Machine-learning estimates, not calculations

* zirconium diboride (10-11)/trichromium silicide (111) stack: ML-predicted r2SCAN+rVV10 ideal work of separation 4.1 J m⁻²
* calcium sulfide (100)/indium monosulfide (100) stack: ML-predicted r2SCAN+rVV10 ideal work of separation 0.5 J m⁻²